Machine-learning estimates, not calculations

With ML-estimated DFT-HSE06, we obtain for Mn in an interstitial position adjacent to Hf-site Sc in polar orthorhombic HfO2 (Pca21) a pair binding energy (Fermi level at the host's own trapped hole's level, > 0 is attractive) of 0.89 eV. With ML-estimated DFT-HSE06, we obtain for Fe on Al's site next to interstitial Cu in alpha-Al2O3 (R-3c) a pair binding energy (Fe_Al (q = -2) + Cu_i (q = -1) → (Fe_Al-Cu_i) (q = -3), > 0 is attractive) of 0.65 eV.